These calculated values have been blurred a little, so none is exact

{"formula": "sinoite (disilicon dinitride oxide)", "case": "Vac_N", "xc": "approximate hybrid DFT (HSE06)", "remark": "v_N(+3) can rearrange into a lower defect; v_N can rearrange into a lower defect", "trap depth Ec − Et (3+/+) [eV]": 5.41}
{"formula": "wurtzite beryllium oxide", "case": "vacancy-assisted diffusion of substitutional C on O sites, net charge 0", "xc": "approximate hybrid DFT (HSE06)", "energy barrier for migration within the (0 0 1) plane [eV]": 2.74}
{"formula": "fcc rhodium", "case": "vacancy-assisted diffusion of substitutional vanadium on Rh sites", "xc": "approximate DFT (r2SCAN)", "Em (3D) [eV]": 1.34}
{"formula": "C", "sg": "Fd-3m", "case": "Ge on C's site next to interstitial H", "xc": "approximate hybrid DFT (HSE06)", "remark": "Ge_C–H_i(0) is lower with its parts further apart", "trap level Et − Ev (+/0) [eV]": 2.13}
{"formula": "monoclinic ZrO2", "sg": "P21/c", "case": "Ti on Zr's site", "xc": "approximate hybrid DFT (HSE06)", "trap depth Ec − Et (+/0) [eV]": 5.08}
{"formula": "zinc blende gallium arsenide", "sg": "F-43m", "case": "Ga_As–Ga_As", "xc": "approximate hybrid DFT (HSE06)", "trap level Et − Ev (2+/+) [eV]": 0.1}
{"formula": "4H-silicon carbide", "case": "B_C–Al_Si", "xc": "approximate hybrid DFT (HSE06)", "Eb (Al_Si[0] + B_C[+] + 3 h⁺ -> (Al_Si–B_C)[4+], energy cost of separating the pair) [eV]": 1.58}
{"formula": "B4 zinc oxide", "case": "Ga_Zn–Cu_Zn", "xc": "approximate hybrid DFT (HSE06)", "trap level Et − Ev (+/0) [eV]": 1.99}
{"formula": "corundum alumina", "case": "interstitial Ag diffusion, singly positive", "xc": "approximate hybrid DFT (HSE06)", "energy barrier for migration within the (0 0 1) plane [eV]": 1.56}
{"formula": "Cu2O", "sg": "Pn-3m", "case": "Ag migration by the interstitial mechanism, cuprite, charge +1", "xc": "approximate DFT (r2SCAN)", "remark": "The lowest form's or the saddle's largest moves, in the smaller cell and then in HSE06, add up to over 0.8 Å, so HSE06's value is less sure", "Em (3D) [eV]": 0.05}
{"formula": "zinc blende gallium phosphide", "case": "H_i–N_P", "xc": "approximate hybrid DFT (HSE06)", "Eb (N_P[0] + H_i[+] -> (N_P–H_i)[+], energy cost of separating the pair) [eV]": 1.28}
{"formula": "monoclinic HfO2", "sg": "P21/c", "case": "Sn on Hf's site next to Ta on Hf's site", "xc": "approximate hybrid DFT (HSE06)", "Eb (neutral defects, energy cost of separating the pair) [eV]": 0.34}
{"formula": "wurtzite gallium nitride", "case": "Ge_Ga–Ge_Ga", "xc": "approximate hybrid DFT (HSE06)", "Eb (neutral defects, energy cost of separating the pair) [eV]": -0.71}
{"formula": "rutile GeO2", "sg": "P42/mnm", "case": "F on O's site next to Si on Ge's site", "xc": "approximate hybrid DFT (HSE06)", "Eb (F_O[+] + Si_Ge[0] -> (F_O–Si_Ge)[+], energy cost of separating the pair) [eV]": 0.54}
{"formula": "β-Ga2O3", "sg": "C2/m", "case": "C on O's site next to In on Ga's site", "xc": "approximate hybrid DFT (HSE06)", "Eb (C_O[2−] + In_Ga[0] -> (C_O–In_Ga)[2−], energy cost of separating the pair) [eV]": 0.01}
{"formula": "c-silicon", "case": "Ag_Si", "xc": "approximate hybrid DFT (HSE06)", "trap level Et − Ev (+/0) [eV]": 0.11}
{"formula": "orthorhombic yttrium fluoride", "case": "interstitial Fe diffusion, triply positive, unpaired electrons: 5", "xc": "approximate DFT (r2SCAN)", "ΔEm ([0 1 0] direction) [eV]": 1.15}
{"formula": "cubic indium oxide", "case": "Mg_In–Al_In", "xc": "approximate hybrid DFT (HSE06)", "remark": "the host may rearrange around Al_In–Mg_In(+1)", "Eb (Al_In[+] + Mg_In[0] -> (Al_In–Mg_In)[+], energy cost of separating the pair) [eV]": 0.84}
{"formula": "HfZrO4", "sg": "Pc", "case": "interstitial H next to interstitial H, an ordered alloy", "xc": "approximate hybrid DFT (HSE06)", "trap level Et − Ev (0/2−) [eV]": 3.45}
{"formula": "wurtzite aluminum nitride", "sg": "P63mc", "case": "Ge_Al–Ca_Al", "xc": "approximate hybrid DFT (HSE06)", "trap level Et − Ev (0/2−) [eV]": 4.63}
{"formula": "zinc blende aluminum arsenide", "case": "interstitial In diffusion, singly positive", "xc": "approximate hybrid DFT (HSE06)", "Em (3D) [eV]": 0.6}
{"formula": "zinc blende cadmium telluride", "case": "vacancy-assisted diffusion of substitutional Si on Cd sites, net charge 0", "xc": "approximate DFT (r2SCAN)", "Em (3D) [eV]": 1.9}
{"formula": "α-quartz silica", "case": "Na_i–Ge_Si", "xc": "approximate hybrid DFT (HSE06)", "Eb (Fermi energy at the valence band edge, energy cost of separating the pair) [eV]": 0.29}
{"formula": "bcc tantalum", "case": "vacancy-assisted diffusion of substitutional Nb on Ta sites", "xc": "approximate DFT (r2SCAN)", "Em (3D) [eV]": 0.32}